Estimates for ideal, clean interfaces

ML-estimated r2SCAN+rVV10 gives a film of tetragonal TiAlN$_{2}$(110) [rock salt (100)] on tetragonal Hf$_{2}$Si(001) an interfacial work of separation of 3.26 J/m². ML-estimated r2SCAN+rVV10 gives a film of cubic Yb(100) on tetragonal ZrO$_{2}$(100) (remark: this method failed a lab check: work of separation) an interfacial work of separation of 1.32 J/m².